- 1L GeS/MoSi2(110) interface: ML-r2SCAN+rVV10 unrelaxed work of separation 1.44 J/m²
- Al7Cu3Ag2Sb2Te10 in R3m, No. 160: ML-r2SCANh formation energy -0.41 eV/atom